Estimates, from a fitted model

# ML-estimated volume per atom [Å³]
Na4BeP2 = 23.8
CaTlAu = 24.2
RbCoH3 = 14.32
K2LaEu2S7 = 26.4
PrO4 = 13.73
C2Br17 = 31.9
GeLiMg2 = 18.81
K6Ge2O7 = 18.06